Estimated by a model fitted to DFT

| Formula | Method | Remark | Result |
|---|---|---|---|
| TiSi2(010) [Cmcm]/Pd2B(010) [Pnnm] interface | ML-predicted r2SCAN+rVV10 | - | interface separation energy 2.84 J/m^2 |
| Co(10-10) [P63/mmc]/PtCoO2(0001) [R-3m] interface | ML-predicted r2SCAN+rVV10 | - | interface separation energy 5.22 J/m^2 |
| Pnma YScO3(001) on Pm-3m KMgF3(100) | ML-predicted r2SCAN+rVV10 | - | interface separation energy 1.13 J/m^2 |
| P63/mcm Zr5Al3C(0001) on R-3m Sb(0001) | ML-predicted r2SCAN+rVV10 | - | interface separation energy 1.83 J/m^2 |
| Mn3Ga(001) [I4/mmm]/Na(100) [Im-3m] interface | ML-predicted r2SCAN+rVV10 | - | interface separation energy 1.1 J/m^2 |
| Te(10-10) [P3121]/MgCl2(0001) [P-3m1] interface | ML-predicted r2SCAN+rVV10 | - | interface separation energy 0.16 J/m^2 |
| Imma BaPbO3(121) on Fm-3m ZrO2(110) | ML-predicted r2SCAN+rVV10 | - | interface separation energy 2 J/m^2 |
| Ag(111) deposited on fluorite-structured CoSi2(110) | ML-predicted r2SCAN+rVV10 | this method has passed no lab check, and failed one on pairs that react | work of interfacial separation per unit area 2.3 J/m^2 |
| Bi2Ru2O7(111) [Fd-3m]/ZrO2(111) [Fm-3m] interface | ML-predicted r2SCAN+rVV10 | this method failed a lab check: work of separation | interface separation energy 2.15 J/m^2 |
| CuZn(110) deposited on Co2Si-structured Ni2Si(101) | ML-predicted r2SCAN+rVV10 | this method has passed no lab check, and failed one on pairs that react | work of interfacial separation per unit area 3.1 J/m^2 |
| Fm-3m Co2FeAl(100) on Cmcm YSi(001) | ML-predicted r2SCAN+rVV10 | - | interface separation energy 3.55 J/m^2 |
| Cu3Au(110) [Pm-3m]/NaAlF4(010) [Cmcm] interface | ML-predicted r2SCAN+rVV10 | this method failed a lab check: work of separation | interface separation energy 0.54 J/m^2 |
| Ta(110) [Im-3m]/Zr2Se(110) [Pnnm] interface | ML-predicted r2SCAN+rVV10 | - | interface separation energy 3.06 J/m^2 |
| YCu5(0001) [P6/mmm]/NaAlF4(010) [Cmcm] interface | ML-predicted r2SCAN+rVV10 | this method failed a lab check: work of separation | interface separation energy 0.42 J/m^2 |
| Pnma Li3PO4(100) on Pmn21 Cu2HgSiS4(110) | ML-predicted r2SCAN+rVV10 | - | interface separation energy 0.3 J/m^2 |
| CoSi(110) [P213]/ThSe2(101) [Pnma] interface | ML-predicted r2SCAN+rVV10 | this method failed a lab check: work of separation | interface separation energy 0.87 J/m^2 |
| ZrS(001) [P4/nmm]/K2PtS2(001) [Immm] interface | ML-predicted r2SCAN+rVV10 | this method failed a lab check: work of separation | interface separation energy 0.28 J/m^2 |
| Re(10-11) [P63/mmc]/Ni3Sn4(001) [C2/m] interface | ML-predicted r2SCAN+rVV10 | - | interface separation energy 3.46 J/m^2 |
| P-6m2 ZrTe(11-20) on Fm-3m InTe(111) | ML-predicted r2SCAN+rVV10 | - | interface separation energy 1.19 J/m^2 |
| Pt(111) deposited on V-terminated A15-structured V3Si(001) | ML-predicted r2SCAN+rVV10 | this method has passed no lab check, and failed one on pairs that react | work of interfacial separation per unit area 5.05 J/m^2 |
| Pm-3m CoGa(110) on Cmce Ga(001) | ML-predicted r2SCAN+rVV10 | - | interface separation energy 2.13 J/m^2 |
| GeTe(11-20) [R3m]/PbO(100) [Pbcm] interface | ML-predicted r2SCAN+rVV10 | - | interface separation energy 0.32 J/m^2 |
| Cu2SnTe3(121) [Imm2]/WSe2(0001) [P63/mmc] interface | ML-predicted r2SCAN+rVV10 | this method failed a lab check: work of separation | interface separation energy 0.26 J/m^2 |
| In(110) [I4/mmm]/Ba3SnO(111) [Pm-3m] interface | ML-predicted r2SCAN+rVV10 | - | interface separation energy 1.41 J/m^2 |